* Cs2B6H6 in Fm-3m, no. 225: ML-r2SCAN electronic dielectric permittivity ε_el (r2SCAN meta-GGA) 2.62
* amorphous Fe80Ni14W6: ML-r2SCAN (remark: a learned potential made the glass) mass density 8.80 g/cc